A fitted model's guesses for materials that may not exist.

When P42/mnm MoO2(001) on P3121 GeO2(10-11) is calculated with ML-r2SCAN+rVV10 (remark: this method failed a lab check), the interface separation energy is 2.08 J m⁻².

When cubic AgBr (100) on top of spinel ZnAl2S4 (110) is calculated with ML-r2SCAN+rVV10 (remark: this method failed a lab check), the interface separation energy is 0.52 J m⁻².

We ran ML-r2SCAN+rVV10 on anti-ThCr2Si2-type La2BiO2 (101) on top of cubic KHgF3 (100) (remark: this method failed a lab check) and found that its interface separation energy is 2.64 J m⁻².

When tetragonal PbTiO3 (100) on top of tetragonal InGaP2 (100) [zincblende (110)] is calculated with ML-r2SCAN+rVV10 (remark: this method failed a lab check), the interface separation energy is 0.75 J m⁻².

We ran ML-r2SCAN+rVV10 on Pm-3m VIr3(110) on Cmcm TiSi2(010) (remark: this method failed a lab check) and found that its interface separation energy is 5.58 J m⁻².

We ran ML-r2SCAN+rVV10 on cubic RbF (100) on top of zinc-blende BeTe (110) (remark: this method failed a lab check) and found that its interface separation energy is 0.14 J m⁻².

When cubic Fe (110) on top of cubic TbNiSb (110) is calculated with ML-r2SCAN+rVV10 (remark: this method failed a lab check), the interface separation energy is 3.04 J m⁻².

When cubic FeRh (110) on top of orthorhombic BaSiN2 (010) is calculated with ML-r2SCAN+rVV10 (remark: this method failed a lab check), the interface separation energy is 0.80 J m⁻².

We ran ML-r2SCAN+rVV10 on Pbcn FeAl3Si2(001) on Cmcm SrSn(001), fit 4 (remark: this method failed a lab check) and found that its interface separation energy is 1.65 J m⁻².

When fcc Cu (110) on top of orthorhombic CaB2O4 (101) is calculated with ML-r2SCAN+rVV10 (remark: this method failed a lab check), the interface separation energy is 0.71 J m⁻².

We ran ML-r2SCAN+rVV10 on orthorhombic V2B3 (010) on top of orthorhombic Zn2SnO4 (010) [spinel (110)] (remark: this method failed a lab check) and found that its interface separation energy is 3.79 J m⁻².

We ran ML-r2SCAN+rVV10 on monoclinic HfO2 (11-1) on top of orthorhombic Ge2ON2 (110) (remark: this method failed a lab check) and found that its interface separation energy is 2.05 J m⁻².